Surrogate-model predictions

P6/mmm ScB2(11-20) on P4/mbm Ta3B2(110) | ML-estimated r²SCAN+rVV10 | work of separation 4.71 J/m²
Pbam Ru$_{5}$Si$_{3}$(010) covered by Fm-3m Pt(100) | ML-estimated r²SCAN+rVV10 | work of separation 4.47 J/m²
Fm-3m PbTe(110) covered by Pm-3m AuZn(110) | ML-estimated r²SCAN+rVV10 (remark: this method failed a lab check: work of separation) | work of separation 1.03 J/m²
Ca(001) on NiSi$_{2}$(110) | ML-estimated r²SCAN+rVV10 (remark: this method has passed no lab check, and failed one on pairs that react) | work of separation 2.19 J/m²
Pnma GeS(001) covered by Pnma HfSi(210) | ML-estimated r²SCAN+rVV10 (remark: this method failed a lab check: work of separation) | work of separation 0.94 J/m²
Fd-3m LuRh$_{2}$(110) covered by Im-3m Ra(110) | ML-estimated r²SCAN+rVV10 | work of separation 2.1 J/m²
R-3m PtCoO2(0001) on Pca21 HfO2(110) | ML-estimated r²SCAN+rVV10 (remark: this method failed a lab check: work of separation) | work of separation 3.37 J/m²
CoAl(110) on LaScO3(010) (orthorhombic perovskite structure) | ML-estimated r²SCAN+rVV10 (remark: this method failed a lab check: a work of adhesion's change between two substrates) | work of separation 1.38 J/m²